# Values estimated by a neural network for possibly hypothetical materials

With ML-r²SCAN, we obtain for Zr6Ti3Cr6N17 in R-3m a plasma frequency of 2.19 eV. With ML-r²SCAN, we obtain for Ba3 O20 P4 U2 Zn1 in No. 2 a hole mass of 11.9 m_e. With ML-r²SCAN+rVV10 with HSE06 band edges, we obtain for the Rb<sub>2</sub>PtC<sub>2</sub> (11-20)/calcium telluride (100) heterojunction a valence offset (film less substrate) of 0.65 eV. With ML-r²SCAN, we obtain for La1 Np1 O6 Ti1 in No. 2 an energy of formation of -3.49 eV/atom. Calculations on In1 Pt1 Te1(210) surface in No. 61 with ML-r²SCAN+rVV10 yield a work function of 4.62 eV. Calculations on the germanium/Hg<sub>0.3125</sub>Zn<sub>0.6875</sub>S<sub>0.4375</sub>Te<sub>0.5625</sub> interface on a (110) GaAs substrate with ML-HSE06 + spin-orbit coupling (remark: this method failed a lab check) yield an electron barrier from the first layer into the second of -0.06 eV. Calculations on Ag1 Bi1 O2 in No. 50 with ML-r²SCAN yield an electronic permittivity of 5.83. With ML-r²SCAN, we obtain for La5Eu2InFe2Pt2 in Amm2 a predicted band gap of 0.00 eV. Calculations on Ca1 Cr1 H8 Li1 in No. 82 with ML-r²SCAN yield a hole mass of 13.7 m_e. With ML-HSE, we obtain for LiCa2AcS4 in Cc a predicted band gap of 3.08 eV. Calculations on Hf2 Pd1 Ta2(001) surface in No. 139 with ML-r²SCAN yield an adsorption energy of H by r2SCAN of -0.78 eV. Calculations on the ferroelectric orthorhombic hafnium oxide (100)/molybdenum diselenide (0001) heterojunction with ML-r²SCAN+rVV10 with HSE06 band edges yield a valence offset (film less substrate) of -2.98 eV. With ML-r²SCAN+rVV10, we obtain for monolayer TiS3 on Mo(110) a unrelaxed work of separation of 5.49 J/m². With ML-r²SCAN+rVV10, we obtain for the (13-41) surface of Sr3Ir7Ga2 in R-3m a work function of 3.54 eV. With ML-r²SCAN, we obtain for Ca1 In1 Pt2 Si1 in No. 129 a shear modulus of 26.6 GPa. Calculations on the H interstitial in Ba2 S1 Se3 in No. 1 with an ML model of the study of a defect (r²SCAN+rVV10, against HSE06's band edges) (remark: further charges may be stable) yield a defect's formation energy in mid-gap, under the growth that favours it of 1.12 eV. With ML-r²SCAN, we obtain for Ca1 La4 Zn5 in No. 123 a bulk modulus of 46.0 GPa. Calculations on Al1 In2 S6 Sc1 in No. 15 (T/K = 300) with ML-r²SCAN+rVV10 yield an isotopically pure lattice thermal conductivity of 2.02 W/(m K). Calculations on F2 Pt1 Se2 in No. 12 with ML-HSE yield a predicted band gap of 0.98 eV. Calculations on silver (001) on top of tungsten dioxide (100) with ML-r²SCAN+rVV10 (remark: this method failed a lab check) yield a work of separation of 1.18 J/m². Calculations on the platinum dioxide (100)/strontium titanate (110) heterojunction with ML-r²SCAN+rVV10 with HSE06 band edges yield a valence offset (film less substrate) of 0.98 eV. With ML-r²SCAN with HSE06's shift, we obtain for amorphous B61Ti39 oxide (remark: a learned potential made the glass; this method failed a lab check) a predicted Tauc gap of 4.38 eV. With ML-r²SCAN, we obtain for Ru with Ta in solid solution (600 K) a free energy of segregation to grain boundaries of -0.26 eV. Calculations on Al2 In1 N3(310) surface in No. 36 (from the bulk band edges) with ML-r²SCAN yield an ionization energy of 5.94 eV. Calculations on a TiRu/silicon (110) Schottky junction, with P segregation with ML-r²SCAN yield an interface energy of 0.65 J/m². Calculations on amorphous Sb68Ta32 oxide with ML-r²SCAN (remark: a learned potential made the glass) yield a predicted gap with tail states of 2.83 eV. With ML-HSE06 + spin-orbit coupling, we obtain for the GaAsSb (Sb fraction 0.4375)/zinc selenide interface on a (001) GaAs substrate (remark: this method failed a lab check) an electron barrier from the first layer into the second of -0.05 eV. With an ML model of a learned potential, we obtain for melt-quenched amorphous 68.4TeO<sub>2</sub>·23.7Sc<sub>2</sub>O<sub>3</sub>·4.6Ta<sub>2</sub>O<sub>5</sub>·3.3Al<sub>2</sub>O<sub>3</sub> a density of 4.59 g/cm³. With ML-r²SCAN+rVV10, we obtain for amorphous Pb55Hf45 oxide (remark: a learned potential made the glass) a density of 8.73 g/cm³. With ML-r²SCAN+rVV10, we obtain for Pt2 S1 Se1(103) surface in No. 115 an ionization energy of 5.61 eV. With ML-r²SCAN, we obtain for melt-quenched amorphous Al<sub>0.43</sub>Si<sub>0.42</sub>Sr<sub>0.15</sub>O<sub>0.835</sub>N<sub>0.534</sub> (remark: a learned potential made the glass) a formation energy of -2.31 eV/atom. With ML-r²SCAN with HSE06 band edges, we obtain for a LaPt<sub>2</sub>/Ga<sub>2</sub>AsP (001) Schottky junction (remark: this method failed a lab check) an electron barrier of 0.88 eV.